compound  symmetry  functional  reflectance at the dip [%]
SrLa2MgPt4Au  R3m  ML-r2SCAN  42.9